1. Pb5IrTi4O15 (lead iridium titanium oxide) (Cmm2, orthorhombic), v(O) center, in the growth that favours it most: ML-r2SCAN with HSE06 band edges (remark: further charges may be stable) E_form (EF at midgap) 1.57 eV
2. GePd2Si (Pmc21, orthorhombic): ML-DFT (r2SCAN) incompressibility 147 GPa
3. lutetium trifluoride (P21/m, monoclinic), (100)-oriented surface: ML-r2SCAN+U surface energy 0.66 J m⁻²
4. Ga2SrO4 (gallium strontium oxide) (Imma, orthorhombic): ML-r2SCAN+U+rVV10 incompressibility 152 GPa
5. amorphous (HfO2)0.807(Sc2O3)0.136(ZnO)0.057: ML-r2SCAN+rVV10 (remark: a learned potential made the glass) density (d) 8.20 g/cm3
6. amorphous SiO2–HfO2 dielectric stack incorporating a layer of Sr–Dy–O with cation fractions of 75% Sr and 25% Dy: ML-DFT (r2SCAN) (remark: a learned potential made the glass; this method failed a lab check; the HfO2 is largely crystalline) change in threshold voltage -1.004 V
7. IrSi on diamond(111): ML-r2SCAN with HSE06 band edges (remark: this method failed a lab check) barrier height ΦBn 4.64 eV
8. largely disordered BeW/a-ZrO2 gate stack: ML-DFT (r2SCAN) (remark: a learned potential made the glass) unrelaxed W_sep 3.45 J m⁻²